Surrogate-model predictions for known or invented materials (not simulated directly):

Calculations on Mg3Sc5ZnPt6 [No. 139] with ML-r2SCAN meta-GGA yield a room-temperature resistivity of 23.0 uOhm cm.
Calculations on Zr5Rh4Pd [No. 123] with ML-PBEsol with spin–orbit coupling yield a room-temperature resistivity of 34.0 uOhm cm.
Calculations on In3Ga8N [No. 5] with ML-DFT (PBEsol) yield a room-temperature resistivity of 33.2 uOhm cm.
With ML-r2SCAN meta-GGA, we obtain for CaRh3Si [No. 221] a room-temperature resistivity of 17.7 uOhm cm.
Calculations on Pt8CuAg15 [No. 8] with ML-r2SCAN meta-GGA yield a room-temperature resistivity of 5.5 uOhm cm.
Calculations on Mo2N [Pnnm] with ML-r2SCAN meta-GGA yield a room-temperature resistivity of 26.0 uOhm cm.
Calculations on Zr4S3 [No. 65] with ML-DFT (PBEsol) yield a room-temperature resistivity of 58 uOhm cm.
Calculations on LaSc4Si4 [No. 19] with ML-r2SCAN meta-GGA yield a room-temperature resistivity of 164 uOhm cm.
Calculations on MgSnO [No. 123] with ML-r2SCAN meta-GGA yield a room-temperature resistivity of 15.4 uOhm cm.
With ML-r2SCAN meta-GGA, we obtain for Ho3Fe2Si6Rh8Au2 [No. 139] a room-temperature resistivity of 47 uOhm cm.
With ML-r2SCAN meta-GGA, we obtain for TbMn2Al2C [P-3m1] a room-temperature resistivity of 57 uOhm cm.
Calculations on CaRhAl3 [I4mm] with ML-DFT (PBEsol) yield a room-temperature resistivity of 17.7 uOhm cm.
With ML-r2SCAN meta-GGA, we obtain for Hf4InGeC2 [No. 187] a room-temperature resistivity of 18.1 uOhm cm.
With ML-r2SCAN meta-GGA, we obtain for BaAg3Si [No. 129] a room-temperature resistivity of 41.6 uOhm cm.
Calculations on MgZr4Zn4Pd5 [P-6m2] with ML-r2SCAN meta-GGA yield a room-temperature resistivity of 82 uOhm cm.
With ML-PBEsol with spin–orbit coupling, we obtain for MoAu2 [No. 71] a room-temperature resistivity of 16.6 uOhm cm.
Calculations on NaMg10Bi7C9 [No. 156] with ML-DFT (PBEsol) yield a room-temperature resistivity of 18.4 uOhm cm.
Calculations on Lu2Sc2MnTeC3 [No. 12] with ML-r2SCAN meta-GGA yield a room-temperature resistivity of 101 uOhm cm.
Calculations on Zr5Co4Ni6Ge10 [No. 129] with ML-r2SCAN meta-GGA yield a room-temperature resistivity of 61 uOhm cm.
Calculations on Hf6Ta4Nb5S10 [No. 129] with ML-PBEsol with spin–orbit coupling yield a room-temperature resistivity of 34.7 uOhm cm.
Calculations on BaMg2B2 [I4/mmm] with ML-r2SCAN meta-GGA yield a room-temperature resistivity of 25.0 uOhm cm.
Calculations on Y4Ni3Si [No. 25] with ML-r2SCAN meta-GGA yield a room-temperature resistivity of 62 uOhm cm.
With ML-DFT (PBEsol), we obtain for YZr4C4 [No. 87] a room-temperature resistivity of 25.9 uOhm cm.
With ML-r2SCAN meta-GGA, we obtain for Sc8IrPd2 [No. 12] a room-temperature resistivity of 123 uOhm cm.